The numbers that follow are not calculations or measurements: all are machine-learned estimates of what the specified method would give. Some random noise has been added.

Note that the surrogate HSE06 capture energy (drop in energy on adding one neutral interstitial to the neutral cluster) for Ge containing a single O interstitial attached to the dopant-decorated vacancy Bi4V is about 0.3 eV.
Question: For a vacancy with one Si and one Al on neighbouring lattice sites in Ge (Fd-3m), what is the overall cluster binding energy (all species neutral, positive when more stable than the fully separated parts) in surrogate HSE06? Answer: about 1.3 eV.
Applied to the nearest-neighbour pair of one Cr atom in place of a host Si atom and Zn at a site normally held by Si in SiGe (F-43m), surrogate HSE06 gives the binding energy (energy released when two neutral defects form a neutral pair) as 0.4 eV.
The surrogate HSE06 value of the pair binding energy for a single Sc atom replacing Ge as a nearest neighbour of an interstitial Co atom in SiGe, ordered as zinc blende (the real alloy is random) (remark: all defects neutral) is 2.0 eV.
